Estimated by a model fitted to DFT

ZnO, (Li$_\text{i}$–C$_\text{O}$) defect complex by ML-HSE06 → binding energy (positive if bound) for n-type limit, E$_F$ = E$_c$ 0.82 eV
zinc-blende SiC, (Vac$_\text{C}$–Pd$_\text{Si}$) defect complex by ML-predicted HSE06 → binding energy (positive if bound) for Pd$_\text{Si}$ (q = -1) + Vac$_\text{C}$ (q = +1) -> (Pd$_\text{Si}$–Vac$_\text{C}$) (q = 0) 3.41 eV
alpha-quartz SiO$_2$, (H$_\text{i}$–Zn$_\text{Si}$) defect complex by ML-predicted HSE06 → binding energy (positive if bound) for neutral pair from neutral constituents 6.09 eV
zinc-blende SiGe in F-43m, interstitial Be next to interstitial F, an ordered alloy by ML-predicted HSE06 → binding energy (positive if bound) for p-type limit, E$_F$ = E$_v$ 0.47 eV